Estimated by a model fitted to DFT

LaAlO3 (R-3c), Mn in interstitial configuration carrying total charge +3, rhombohedral
functional: surrogate HSE06
rate-limiting migration barrier: 1.47 eV

zinc-blende CdTe, -3 state of N in interstitial configuration
functional: ML-estimated r2SCAN
migration energy: 1.32 eV

Si3N4 (P63/m), +3 state of B_i, β-phase
functional: ML-predicted r2SCAN
migration barrier: 0.64 eV

GaSb, Sc_Ga–V_Ga complex in the +1 charge state, zinc-blende
functional: ML-r2SCAN
activation energy for migration: 1.71 eV

orthorhombic YF3, -2 state of S substituting F and migrating via a F vacancy
functional: estimated r2SCAN
energy barrier for diffusion (excluding formation): 2.09 eV

SiO2 (P3221), interstitial Ga atom, q = +1, α-quartz
functional: ML-predicted HSE06
migration enthalpy: 0.37 eV

SiC (F-43m), interstitial Cd diffusion, 3C, charge +2
functional: ML-predicted HSE06
energy barrier for diffusion (excluding formation): 2.1 eV

AlAs (F-43m), Li_Al + V_Al complex in charge state -5, zinc-blende
functional: estimated r2SCAN
diffusion barrier: 1.71 eV

GaP, diffusing Mn interstitials carrying total charge +2, zinc-blende
functional: estimated r2SCAN
hopping barrier for long-range diffusion: 0.92 eV

HfO2, Si on interstitial sites [+2], monoclinic
functional: surrogate HSE06
energy barrier for diffusion (excluding formation): 2.79 eV

AlN (P63mc), Ag interstitial in charge state 0, wurtzite
functional: surrogate r2SCAN
diffusion barrier: 0.63 eV

TiC (Fm-3m), Zr on Ti moving with a neighbouring V_Ti, rock-salt
functional: ML-predicted r2SCAN
diffusion barrier: 5.28 eV

YOF, Cr interstitial in the +3 charge state, rhombohedral
functional: ML-predicted r2SCAN
diffusion barrier: 2.2 eV

Au (Fm-3m), In migration by the vacancy mechanism, fcc, on Au's site, paired with a vacancy of Au
functional: ML-predicted r2SCAN
long-range migration barrier: 0.87 eV

Sc2O3 (Ia-3), Hf migration by the vacancy mechanism, bixbyite, on Sc's site, paired with a vacancy of Sc, charge -2
functional: ML-r2SCAN
kinetic barrier to long-range diffusion: 3.14 eV

GeO2 (P3121), B in interstitial configuration with charge -1, α-quartz
functional: ML-estimated HSE06
diffusion barrier: 2.04 eV